C₈H₂₄Ge₄MnN₂S₁₀ (I4̄) / ML-r²SCAN+rVV10 shifted to the HSE06 gap / 589 nm absorption coefficient due to k-conserving transitions 0 per μm
Cs₂Na₂TeSF₁₂ (P1̄) / ML-r²SCAN shifted to the HSE06 gap / 589 nm absorption coefficient due to k-conserving transitions 0 per μm
C₁₄H₁₁ErN₂O₁₁ (P1̄) / ML-r²SCAN+rVV10 shifted to the HSE06 gap / 589 nm absorption coefficient due to k-conserving transitions 0 per μm
Cr₇InSb₈S₂₄ (R3m) / ML-r²SCAN+rVV10 shifted to the HSE06 gap / 589 nm absorption coefficient due to k-conserving transitions 10 per μm
potassium zinc gallium bromide (KZnGaBr₄) (P2₁/m) / ML-r²SCAN+rVV10 shifted to the HSE06 gap / 589 nm absorption coefficient due to k-conserving transitions 0 per μm
La3BaInTe7 (P63) / ML-r²SCAN shifted to the HSE06 gap + spin-orbit coupling / 589 nm absorption coefficient due to k-conserving transitions 3 per μm
Mg₃Al₂Po₄S₂ (Pnna) / ML-r²SCAN shifted to the HSE06 gap / 589 nm absorption coefficient due to k-conserving transitions 0 per μm
CaWSiO₅ (C2/c) / ML-r²SCAN+U shifted to the HSE06 gap / 589 nm absorption coefficient due to k-conserving transitions 7 per μm